Machine-learning estimates, not calculations

Cd(0001)/N-terminated TaN(0001) (tungsten carbide type) stack | ML-predicted r²SCAN+rVV10 (remark: this method has passed no lab check, and failed one on pairs that react) | work of separation 1.53 J/m²
Pm-3m TiIr3(110) on Pnma LaGaO3(001) | ML-predicted r²SCAN+rVV10 (remark: this method failed a lab check: work of separation) | work of separation 2.56 J/m²
Fm-3m TbAs(100) on Fm-3m Fe3Si(110) | ML-predicted r²SCAN+rVV10 | work of separation 2.17 J/m²
L12 VIr3(100)/tetragonal Cu2ZnSiTe4(001) stack | ML-predicted r²SCAN+rVV10 (remark: this method failed a lab check: work of separation) | work of separation 2.66 J/m²